Estimates from a network trained on simulations for real and hypothetical materials:

ML-r²SCAN run on Sm3LuIn8Co16 (Cmcm, No. 63) finished: average imaginary part of the interband relative permittivity (800–2500 nm) = 41.1
ML-r²SCAN+rVV10 run on Cr2Se2S (P-1, No. 2) finished: magnetic moment = 0.240 Bohr magnetons per atom
ML-r²SCAN run on Zr5ZnBi3 (P63/mcm, No. 193) finished: C11 = 206 GPa
ML-r²SCAN run on LaPt9Ge2 (I41/amd, No. 141) finished: DOS at EF = 0.459 per eV per atom
ML-r²SCAN run on NaAg3Te2 (Ibam, No. 72), (110) slab finished: predicted band gap energy at the crystal face = 0.47 eV
ML-r²SCAN run on NaYSiS4 (I-4, No. 82) finished: C13 = 26 GPa
ML-r²SCAN+rVV10 shifted to the HSE06 gap run on K2RbGe2Br7 (C2/m, No. 12) finished: direct absorption coefficient at 589 nm = 3.3 per μm
ML-r²SCAN+rVV10 shifted to the HSE06 gap run on RaMg2Sb2 (P-3m1, No. 164) finished: real part of the refractive index at 589 nm with the electric field perpendicular to c = 3.80